Estimates for ideal, clean interfaces

Within ML-predicted r2SCAN+rVV10, MoO3(100) deposited on WS2(0001) is found to have an ideal work of separation (W_sep) of 0.25 J/m². Within ML-predicted r2SCAN+rVV10, ZrTe(10-11) deposited on Mo(110) is found to have an ideal work of separation (W_sep) of 3.39 J/m². the Co(0001)/scheelite-structured HfGeO4(112) interface was studied in ML-predicted r2SCAN+rVV10 (remark: this method failed a lab check: a work of adhesion's change between two substrates), where its separation work equals 1.9 J/m². Within ML-predicted r2SCAN+rVV10, the Tl(0001)/fluorite-structured BaF2(110) interface (remark: this method failed a lab check: a work of adhesion's change between two substrates) is found to have a separation work of 0.33 J/m². Y2BiO2(001) deposited on YI3(0001) was studied in ML-predicted r2SCAN+rVV10 (remark: this method failed a lab check: work of separation), where its ideal work of separation (W_sep) equals 0.74 J/m². Within ML-predicted r2SCAN+rVV10, ThSe(100) deposited on IrSi(101) is found to have an ideal work of separation (W_sep) of 2.69 J/m². Pm-3m Po(100) on Fm-3m ZrN(100) was studied in ML-predicted r2SCAN+rVV10, where its ideal work of separation (W_sep) equals 1.77 J/m². Within ML-predicted r2SCAN+rVV10, the Cu(111)/litharge-structured SnO(001) interface (remark: this method failed a lab check: a work of adhesion's change between two substrates) is found to have a separation work of 1.31 J/m². Within ML-predicted r2SCAN+rVV10, I4/mmm Pt2Si(100) on Fm-3m Au(100) is found to have an ideal work of separation (W_sep) of 2.7 J/m². monoclinic BiVO4(010) deposited on CaZnF4(001) was studied in ML-predicted r2SCAN+rVV10, where its ideal work of separation (W_sep) equals 1.27 J/m². Within ML-predicted r2SCAN+rVV10, AlGaAs2(001) [zincblende (100)] deposited on CdF2(110) is found to have an ideal work of separation (W_sep) of 1.23 J/m². WC(11-20) deposited on InGaZnO4(11-20) was studied in ML-predicted r2SCAN+rVV10 (remark: this method failed a lab check: work of separation), where its ideal work of separation (W_sep) equals 2.54 J/m².